A fitted model's guesses for real and hypothetical materials (not calculations)

## Cd<sub>4</sub>Cl<sub>10</sub>NaRb [P-6m2, No. 187]
ML-r2SCAN+rVV10 results
electron effective mass: 0.43 m_e